Estimated by a model fitted to DFT

Im-3m Mo(110) on I41/amd HfSiO4(101)
functional: ML-estimated r2SCAN+rVV10
remark: this method failed a lab check: work of separation
work of separation: 2.07 J/m²